{"compound": "orthorhombic GaYTe2", "space_group": "Pmmn", "method": "ML-HSE06", "estimated energy band gap [eV]": 0.34}